ML-r²SCAN predicts that Ga2 Mg1 Pd2 (space group P4/mbm, #127) has a reflectance at 550 nm of 61 %.
ML-r²SCAN predicts that Cu1 Sb3 V2 (space group P-4m2, #115) has a reflectance at 550 nm of 51 %.